Estimates from a network trained on simulations:

ML-HSE06+SOC run on In0.25Ga0.75P/In0.1875Al0.1875Ga0.625P on Al0.25Ga0.75P(001) (remark: this method failed a lab check) finished: conduction band offset (In0.1875Al0.1875Ga0.625P relative to In0.25Ga0.75P) = -0.09 eV